ML estimates for possibly hypothetical materials:

At the ML-DFT (r2SCAN) level, Mg2CuSn [P4/mmm] shows a permittivity at 633 nm (ε1) of -20.1.
At the ML-DFT (r2SCAN) level, Cu₃PdHf₂ [P4mm] shows a magnetisation of 0.035 T.
According to ML-DFT (r2SCAN), Al₄Au₆Ba [P3̄m1] has a bulk over shear modulus of 3.00.
According to ML-DFT (r2SCAN), a neutral O vacancy in Y3Ta4Tl4O14 [P3m1] has a change of the net moment by a vacancy of 0.000 μB.
At the ML-DFT (r2SCAN) level, Pd₄RhNi₄ [I4/mmm] shows an interband ε2 (2 eV) of 20.9.
At the ML-DFT (r2SCAN) level, Pd2Ni3Cu [P-3m1] shows a Young's modulus of 187 GPa.
According to ML-r2SCAN+U, MnSrF₄ [Cmc2₁] has a lead of parallel spins over the best other order of -13 meV per magnetic atom.
According to ML-DFT (r2SCAN), SnAg₉ScTe₅Se₆ [Cc] (300 K) has a median speed (heat carriers) of 1.162 km/s.